Machine-learning estimates, not calculations

2H-MoS2 (P63/mmc), nearest-neighbour configuration of a vacancy left by a missing S atom and the Ca-on-Mo substitution by ML-estimated HSE06 → binding energy (positive if they attract) (Fermi level at mid-gap) 0.88 eV